monoclinic PtAuGa2 [No. 12]; ML-DFT (r2SCAN); plasma frequency: 6.73 eV
triclinic SrAg(IrO4)2 [No. 2]; ML-DFT (r2SCAN); bulk modulus: 80 GPa